These calculated values have been blurred a little, so none is exact

Calculations on interstitial B diffusion in Al1 N1 (1- charge state, unpaired electrons: 2) with approximate r²SCAN (remark: If the spin changes on the way, to 0 unpaired electrons, the barrier in r2SCAN could be as low as 0.70 eV; In HSE06 the form with 0 unpaired electrons is 0.08 eV lower, and its own barrier is 0.64 eV) yield a ΔE_m for migration in the (0 0 1) plane of 1.9 eV.